Predictions of a model fitted to DFT (not simulated directly):

Hf4MgGeC2 in P-6m2; ML-r2SCAN meta-GGA; solar energy absorption of an opaque layer: 45.8 %
Fr2RbMn3F12 in P-1; ML-r2SCAN+U shifted to the HSE06 gap; maximum theoretical PV efficiency for a 0.5-micrometer-thick absorber (direct absorption only): 1.1 %
Ta5MnRu4 in P4/mmm; ML-r2SCAN meta-GGA; maximum plasma frequency: 4.69 eV
Cd3Ga2Ti3O12 in P1, interstitial H; ML-r2SCAN, against HSE06's band edges; ionization energy of the deepest defect level, measured from the nearer band edge: 0.458 eV
Ag27Ru4Rh2Au3 in R3; ML-r2SCAN meta-GGA; D(EF): 0.395 per eV per atom
La5Y3 in Cmmm; ML-r2SCAN meta-GGA; ρ·λ: 16.2 ×10⁻¹⁶ Ω m²
Cd4O(AsO4)2 in P21/c, Li on Cd's site, in the growth that favours it most; ML-r2SCAN with HSE06 band edges (remark: further charges may be stable); formation energy (charge -1, Fermi level at VBM): 2.95 eV
MnNb6CdBiSe4S10 in P4mm; ML-r2SCAN meta-GGA; maximum phonon wavenumber: 402 cm^-1